Formula, Symmetry, System, Functional, Remark, Result
AlI₃F₃, "P2₁2₁2₁, no. 19", -, ML-DFT-HSE06, -, estimated electronic band gap 1.40 eV
Sc₃GeS₂, "P3̄m1, no. 164", "Ge_S + S_Ge antisite pair, charge: 0", ML-DFT-r2SCAN, -, energy required to interchange two atoms on nearby lattice sites 0.59 eV
Ba5Ag, C2/m, -, ML-r²SCAN+rVV10, -, formation energy per atom -0.05 eV atom⁻¹
"β-Al₀.₅In₀.₅GaO₃/β-Al₁.₅In₀.₂₅Ga₀.₂₅O₃, (2̄01) orientation, at the in-plane lattice constant of β-Al₀.₅Ga₁.₅O₃", -, -, an ML model of a dielectric-dependent hybrid with spin–orbit coupling, this method failed a lab check, valence-band offset (β-Al₀.₅In₀.₅GaO₃ minus β-Al₁.₅In₀.₂₅Ga₀.₂₅O₃) 0.63 eV
ML ZrNCl in contact with Pd (100), -, -, ML-r²SCAN+rVV10 with HSE06 band edges, this method failed a lab check, n-type barrier height 0.20 eV
Ag₂Hg₂SnO₅, "P1̄, no. 2", -, ML-r²SCAN+rVV10, -, formation energy per atom -0.73 eV atom⁻¹
RbK₂Sc(PO₄)₂, "P3̄m1, no. 164", -, ML-DFT-r2SCAN, -, high-frequency dielectric constant 2.75
CaB2TeO6, C2/m, -, ML-DFT-r2SCAN, without LO-TO splitting, highest phonon wavenumber at q = 0 (without LO–TO splitting) 1316 cm⁻¹
"GaSb/Al₀.₇₅Ga₀.₂₅Sb, (001) orientation, at the in-plane lattice constant of ZnTe", -, -, ML-HSE06 with spin–orbit coupling, this method failed a lab check, valence-band offset (GaSb minus Al₀.₇₅Ga₀.₂₅Sb) 0.32 eV
non-crystalline 87SnO₂·10.7Ga₂O₃·2.3In₂O₃, -, -, ML-r²SCAN+rVV10, a learned potential made the glass, mass density 6.42 g/cm^3
ZrAl6, P4/nbm, -, ML-DFT-r2SCAN, -, estimated electronic band gap 0.00 eV
ordered FrK₁.₅Rb₀.₅As, "Cm, no. 8", "Fr_K + K_Fr antisite pair, charge: 0", ML-r²SCAN+rVV10, -, energy required to interchange two atoms on nearby lattice sites -0.06 eV
TiTa₃Cr₈, "P3m1, no. 156", -, ML-DFT-r2SCAN, -, estimated electronic band gap 0.00 eV
Na₇Ca₂Al₄RuRh(101) surface, "I4mm, no. 107", -, ML-DFT-r2SCAN, -, workfunction 2.63 eV
amorphous Cr77B18Nb5, -, -, ML-DFT-r2SCAN, a learned potential made the glass, mass density 6.77 g/cm^3
non-crystalline W₀.₄₁Si₀.₃₃Y₀.₂₆O₁.₇₇₃N₀.₃₃₈, -, -, ML-r²SCAN+rVV10, a learned potential made the glass, mass density 5.29 g/cm^3
Sr₃SnSeS₃, "Pmn2₁, no. 31", -, ML-GW (G0W0@r²SCAN), -, estimated electronic band gap 1.49 eV
SrMg₃Bi₂(100) surface, "P4/nmm, no. 129", -, ML-r²SCAN+rVV10, -, workfunction 3.40 eV
Fm3̄m Al (100) contact on I4/m Ba₂CaWO₆ (101), -, -, ML-r²SCAN+rVV10 with HSE06 band edges, this method failed a lab check, n-type barrier height 0.88 eV
a-Mg₆₃Al₂₀Nb₁₄W₃, -, -, ML-DFT-r2SCAN, a learned potential made the glass, formation energy per atom (E_form) 0.10 eV atom⁻¹
SrFeIrO₆, "P312, no. 149", at 300 K, ML-DFT-r2SCAN, -, lattice thermal conductivity without isotope scattering 5.2 W m⁻¹ K⁻¹
NdCo₄Au, "F4̄3m, no. 216", -, ML-DFT-r2SCAN, -, shear elastic modulus 32.1 GPa
non-crystalline Ge₂₈Sb₁₇Ga₉S₄₆, -, -, ML-r²SCAN+D3, a learned potential made the glass, formation energy per atom (ΔE_f) -0.23 eV atom⁻¹
GaP0.0625Sb0.9375/GaSb on In0.25Al0.75Sb(001), -, -, ML-HSE06 with spin–orbit coupling, this method failed a lab check, conduction-band offset (GaSb minus GaP₀.₀₆₂₅Sb₀.₉₃₇₅) 0.08 eV